Learned estimates of DFT results for possibly hypothetical materials (not calculations)

formula	space group	functional	lowest volume plasmon energy Ep [eV]
La4 S1 Sb3	R-3m	ML-r²SCAN+rVV10	2
C1 Pd1 Ti2	P63/mmc	ML-r2SCAN	11
Ba3Pt	Cmcm	ML-r2SCAN	7
Ge5 Ru3 Y2	Ibam	ML-r2SCAN	18